ML estimates for real and hypothetical materials (not calculations)

ML-DFT (r2SCAN) run on Sr2FeInO6 (space group #87), (110) slab, from the bulk band edges finished: valence band maximum below the vacuum level = 4.80 eV
ML-hybrid DFT (HSE06) run on ordered Hg0.125Zn0.875Te (space group #216), (110) slab, from the bulk band edges finished: valence band maximum below the vacuum level = 5.53 eV
ML-hybrid DFT (HSE06) run on NaLi2YAs2 (space group P-3m1), (10-13) surface, from the bulk band edges finished: valence band maximum below the vacuum level = 3.40 eV
ML-hybrid DFT (HSE06) run on Mg4Nb6O19 (space group #197), (100) slab, from the bulk band edges finished: valence band maximum below the vacuum level = 8.45 eV
ML-hybrid DFT (HSE06) run on Ca2MnCr2Si3O12(OH) (space group P21/m), (100) surface, from the bulk band edges finished: valence band maximum below the vacuum level = 6.11 eV
ML-hybrid DFT (HSE06) run on ordered Hg0.25Cd0.75Te (space group #115), (110) slab, from the bulk band edges finished: valence band maximum below the vacuum level = 5.61 eV
ML-hybrid DFT (HSE06) run on Ba2MgTeO6 (space group R-3m), (01-12) surface, from the bulk band edges finished: valence band maximum below the vacuum level = 5.36 eV
ML-hybrid DFT (HSE06) run on Sr3La2O6 (space group #139), (103) slab, from the bulk band edges finished: valence band maximum below the vacuum level = 3.82 eV
ML-hybrid DFT (HSE06) run on MgWH5 (space group #15), (11-2) slab, from the bulk band edges finished: valence band maximum below the vacuum level = 5.71 eV
ML-hybrid DFT (HSE06) run on barium titanium borate (BaTi(BO3)2) (space group #167), (0001) slab, from the bulk band edges finished: valence band maximum below the vacuum level = 4.92 eV
ML-hybrid DFT (HSE06) run on H2Te2O3F4 (space group Fdd2), (111) surface, from the bulk band edges finished: valence band maximum below the vacuum level = 8.39 eV
ML-hybrid DFT (HSE06) run on Rb2PbCl4 (space group P4/mmm), (103) surface, from the bulk band edges finished: valence band maximum below the vacuum level = 6.22 eV